Machine-learning estimates for real and hypothetical materials:

Calculations on amorphous tin hafnium indium oxide (Hf/(Sn+Hf+In) = 0.43, In/(Sn+Hf+In) = 0.1) with ML-r2SCAN+rVV10 (remark: a learned potential made the glass) yield a density of 7.82 g/cm³.

With ML-r2SCAN+rVV10, we obtain for LiSr₄Ag₃ (Pmm2) a shear modulus of 11.5 GPa.